Machine-learning estimates, not calculations

Formula; Theory; Work per unit area to separate the interface into two free surfaces [J m⁻²]
cubic YPt3 (100)/cubic ScAl3 (111) stack; ML-estimated r²SCAN+rVV10; 4.47